Formula; Space group; System; Theory; Isotopically pure lattice thermal conductivity [W/(m K)]
USr2CsO5; Immm, orthorhombic; T = 300 K; ML-r2SCAN+U; 3.4